Surrogate-model predictions

1. monoclinic HfO2, B-on-Hf substitution next to substitutional Ta on the Hf site: ML-predicted HSE06 binding energy associated with B_Hf(-1) + Ta_Hf(+1) → B_Hf–Ta_Hf(0) 0.55 eV